Surrogate-model predictions

corundum (Al2O3), Be_Al-Y_Al pair by estimated HSE06 (remark: shallow levels aren't counted) => ε(+1/0) referenced to the valence band edge 1.01 eV